Exercise 4. Use the fact that the ML-estimated energy gap of Rb2Ta0.96Nb0.04AgS4 is 2.8 electron volts.

Exercise 4. Use the fact that the ML-estimated bulk modulus K of Sr2SmTaO6 is 139 GPa.